Machine-learning estimates for materials that may not exist (not calculations):

ML-r2SCAN+rVV10 with HSE06 band edges gives the ZrTe₂/ZrS₃ monolayer junction (remark: this method failed a lab check) a Schottky barrier Φn of 0.36 eV. ML-r2SCAN+rVV10 with HSE06 band edges gives monolayer MoSe2 on ZrC(100) (remark: this method failed a lab check) a Schottky barrier Φn of 0.34 eV. ML-r2SCAN+rVV10 with HSE06 band edges gives the VSe₂/PtSe₂ monolayer junction (remark: this method failed a lab check) a Schottky barrier Φn of 1.00 eV. ML-r2SCAN+rVV10 with HSE06 band edges predicts that monolayer TiS3 on Cu(100) (remark: this method failed a lab check) has a Schottky barrier Φn of 0.20 eV. ML-r2SCAN+rVV10 with HSE06 band edges predicts that monolayer BiOBr on IrO2(110) (remark: this method failed a lab check) has a Schottky barrier Φn of 0.07 eV. ML-r2SCAN+rVV10 with HSE06 band edges gives monolayer ZrS2 on Ir(110) (remark: this method failed a lab check) a Schottky barrier Φn of 0.69 eV. ML-r2SCAN+rVV10 with HSE06 band edges predicts that the Co (0001)/PtS₂ monolayer junction (remark: this method failed a lab check) has a Schottky barrier Φn of 1.18 eV. ML-r2SCAN+rVV10 with HSE06 band edges gives the Ru (0001)/α-In₂Se₃ monolayer (tetrahedral In down) junction (remark: this method failed a lab check) a Schottky barrier Φn of 0.15 eV. ML-r2SCAN+rVV10 with HSE06 band edges predicts that the Au (111)/MoTe₂ monolayer junction (remark: this method failed a lab check) has a Schottky barrier Φn of 0.62 eV. ML-r2SCAN+rVV10 with HSE06 band edges predicts that the Co (101̄0)/Bi₂Te₃ monolayer junction (remark: this method failed a lab check) has a Schottky barrier Φn of -0.70 eV. ML-r2SCAN+rVV10 with HSE06 band edges gives the TiSe₂/MoSSe monolayer (Se side down) junction (remark: this method failed a lab check) a Schottky barrier Φn of 1.67 eV. ML-r2SCAN+rVV10 with HSE06 band edges gives the ZrSiS/MoSSe monolayer (Se side down) junction (remark: this method failed a lab check) a Schottky barrier Φn of 1.25 eV.